compound, space group, functional, result
TiZn7, "Fm-3m, No. 225", ML-r2SCAN, wavelength at the reflectance minimum 522 nm
MnTiV4O14, P-3, ML-r2SCAN+U, F_vib(100 K) 76.0 meV atom⁻¹
BiZn3(CO3)4, "C2, No. 5", ML-HSE06, below-gap reflectance 0.091
CaTiHgPt, "Pm-3m, No. 221", ML-r2SCAN, Debye temperature (Θ_D) 209 K
SrRh2Sn, P63/mmc, ML-r2SCAN, interband imaginary permittivity ε″ at 3 eV 8.3
Y2Au4Ga3, "P-3m1, No. 164", ML-r2SCAN, theoretical density 11.2 g/cm^3
C16H9NO6, "Pc, No. 7", ML-r2SCAN+rVV10, E(VB) − E(VB−1) 0.005 eV
Sr3Ca3P4O16, "R-3m, No. 166", ML-r2SCAN, modulus of elasticity 126 GPa